Machine-learning estimates, not calculations

formula & symmetry & case & theory & result \\
\hline
SiC & P63mc & As migration by the interstitial mechanism, 4H, charge +1 & ML-estimated HSE06 & migration barrier 2.48 eV \\
C (carbon) & Fd-3m, cubic & substitutional P next to Cl at an interstitial site & surrogate HSE06 & binding energy E_b ((P_C-Cl_i)[0] formed from P_C[+] + Cl_i[−], positive means attraction) 1.62 eV \\
monoclinic HfO2 & P21/c & S on O's site next to interstitial C & ML-HSE06 & binding energy E_b ((S_O-C_i)[2−] formed from S_O[0] + C_i[2−], positive means attraction) 0.68 eV \\
germanium-I & - & substitutional F next to F at an interstitial site & ML-HSE06 & binding energy E_b ((F_Ge-F_i)[0] formed from F_Ge[+] + F_i[−], positive means attraction) 1.86 eV \\